Estimated by a model fitted to DFT

formula, space group, case, method, result
TiO2, I41/amd, "migration of interstitial iodine, anatase, charge +1", ML-predicted HSE06, migration energy 1.09 eV
HfO2, Pca21, "interstitial arsenic diffusion, polar orthorhombic, charge +1", estimated HSE06, long-range migration barrier 1.36 eV
β-Ga2O3, -, "Co atom at an interstitial site, q = +2", ML-predicted r2SCAN, migration barrier 0.28 eV
wurtzite GaN, -, +1 state of As in interstitial configuration, estimated r2SCAN, migration barrier 1.08 eV
Sc2O3, -, "Ag_int in charge state +2, bixbyite", ML-r2SCAN, long-range migration barrier 1.51 eV
zinc-blende ZnS, -, Sn_Zn–V_Zn pair with charge 0, ML-r2SCAN, long-range migration barrier 1.61 eV
SiC, F-43m, "N_Si + V_Si complex in charge state -1, 3C", ML-predicted HSE06, migration energy 5.79 eV
BN, F-43m, "chlorine hopping via vacancies, zinc-blende, on N's site, paired with a vacancy of N, charge +3", ML-predicted HSE06, migration barrier 6.97 eV
BeO, -, "Cl_O–V_O complex with charge -1, wurtzite", surrogate HSE06, long-range migration barrier 5.66 eV
"SiGe, ordered as zinc blende (the real alloy is random)", -, O_i in the -2 charge state, estimated r2SCAN, activation energy for migration 1.85 eV
CaF2, Fm-3m, "interstitial Hf with charge +2, fluorite-type", surrogate r2SCAN, migration enthalpy 2.23 eV
rhombohedral LaAlO3, -, "Ni interstitial, q = 0", ML-predicted HSE06, migration barrier 1.16 eV